crystal & space group & case & method & remark & result \\
\hline
Ti2InAs & P63/mmc & - & ML-r2SCAN+rVV10, quasi-harmonic to first order & - & α$_V$/3 at 300 K (r2SCAN) 10 ×10⁻⁶ K⁻¹ \\
Y$_5$NbCo$_{15}$ & Pm-3m & - & ML-r2SCAN & - & unscreened plasma frequency 2.5 eV \\
Ca2ZnNb2O8 & C2/c & at 300 K & ML-r2SCAN+U & - & lattice thermal conductivity κ$_{pure}$ of isotopically pure material 2.0 W/(m K) \\
KBa$_2$Cl$_5$ & Immm & - & ML-HSE06 & - & estimated bandgap 5.9 eV \\
Ta6NbFe5 & Immm & (011) surface & ML-r2SCAN & - & surface energy γ 2.8 J/m^2 \\
Al$_6$Co$_5$Si$_4$ & C2/m & - & ML-r2SCAN & - & unscreened plasma frequency 3.1 eV \\
palladium monotelluride/AlGaN$_2$ (0001) interface & - & - & ML-r2SCAN with HSE06 band edges & this method failed a lab check & Schottky barrier to the conduction band 1.3 eV \\
barium fluoride (110) deposited on V$_3$Ge (100) & - & - & ML-r2SCAN+rVV10 & this method failed a lab check & W$_{sep}$ 1.1 J/m^2 \\
Zr8MnRu3 & Cc & (010) surface & ML-r2SCAN & - & vacuum work function 3.7 eV \\
Al$_{0.5}$In$_{0.5}$As/In$_{0.4375}$Al$_{0.5625}$As$_{0.75}$P$_{0.25}$ interface, strained to Al$_{0.875}$Ga$_{0.125}$Sb (001) & - & - & ML-HSE06 + spin-orbit coupling & this method failed a lab check & valence band discontinuity ΔE$_v$ (positive if higher in In$_{0.5}$Al$_{0.5}$As) 0.0 eV \\
ZrFe$_2$Si$_2$N & Cm & - & ML-r2SCAN & - & unscreened plasma frequency 1.7 eV \\
magnesium fluoride (100)/tribarium silicate (001) & - & - & ML-r2SCAN+rVV10 with HSE06 band edges & - & valence band discontinuity ΔE$_v$ (positive if higher in MgF$_2$) -5.5 eV \\
amorphous Y0.7Dy0.3O1.5 on monolayer WSe2 & - & - & ML-r2SCAN with hybrid band edges & a learned potential made the glass; this method failed a lab check; 4f levels left out & conduction band discontinuity ΔE$_c$ (positive if higher in Y$_{0.7}$Dy$_{0.3}$O$_{1.5}$) 2.7 eV \\
Ga2BiPd & P-3m1 & (10-10) surface & ML-RPBE & - & ΔE_N (RPBE) 1.2 eV \\
AuZn8 & I4/mmm & - & ML-r2SCAN & - & bulk modulus B 97 GPa \\
Sr4BiV6WO22 & P1 & - & ML-HSE06 & - & estimated bandgap 1.3 eV \\
gallium nitride/a-Mg$_{0.9}$B$_{0.1}$O$_{1.05}$ interface & - & - & ML-r2SCAN with hybrid band edges & a learned potential made the glass; this method failed a lab check & conduction band discontinuity ΔE$_c$ (positive if higher in Mg$_{0.9}$B$_{0.1}$O$_{1.05}$) 1.3 eV \\
SrIn$_2$Ni$_6$Ge$_3$ & P-3m1 & - & ML-r2SCAN & - & estimated bandgap 0.0 eV \\
In$_2$Se$_2$S & R-3m & S$_{In}$ center & ML-DD-RSH-CAM & further charges may be stable & (+/0) charge transition level above the VBM 0.8 eV \\
AgIn$_6$O$_4$(PO$_4$)$_4$ & P-1 & - & ML-HSE06 & - & estimated bandgap 1.8 eV \\
Ba$_3$Br$_5$Cl & C2/c & - & ML-r2SCAN+rVV10 & - & effective mass of electrons 0.8 mₑ \\
amorphous Si79Ca9B8Zn4 oxide & - & - & ML-r2SCAN & a learned potential made the glass & zero-frequency dielectric constant 4.8 \\
Ca4Ta6O19 & I23 & Hf on Ta's site & an ML model of the study of a defect (r2SCAN, against HSE06's band edges) & further charges may be stable & defect formation energy (DFE) with E$_F$ at the center of the band gap, under defect-favoring growth conditions 0.3 eV \\
LaCo2Si2 & P4/nmm & - & ML-r2SCAN+rVV10 & - & modulus of elasticity in shear 63 GPa \\